Wherever a method is named below, the value is a machine-learned estimate of what it would give, not a calculation or measurement. Some random noise has been added.

For the interface segregation energy (lowest-energy interface site minus semiconductor bulk site) for NiSi2 (fluorite type) on Si(110) with a single Sc interstitial at the interface (remark: an idealized interface), the surrogate r2SCAN value is about -2.0 eV.
For substitutional In at an interface site in the W5Si3/Si(111) stack (remark: an idealized interface), the interface segregation energy at the surrogate r2SCAN level of theory is -1.25 eV.
For the Yb (fcc)/Si(110) interface with Nb at an interstitial site (remark: an idealized interface), the bulk-to-interface segregation energy expected from surrogate r2SCAN is about -1.2 eV.
The entry for interstitial B at the interface that Ge(001) forms with amorphous La2O3 (remark: an idealized interface; a learned potential made the glass) records the surrogate r2SCAN dopant segregation energy as -3.0 eV.
The segregation energy (dopant energy at the best interface site minus that inside the semiconductor) for one Ti atom in an interstitial position at the interface between Tl and Ge(110) (remark: an idealized interface), according to surrogate r2SCAN, is -1.5 eV.
The entry for one Zn atom in an interstitial position at the buried interface of YSi (CrB type)-covered SiGe(110) (remark: an idealized interface) records the surrogate r2SCAN dopant segregation energy as -1.40 eV.
We report the surrogate r2SCAN dopant segregation energy for Lu on Si(001) with interstitial S at the interface (remark: an idealized interface) as -5.2 eV.
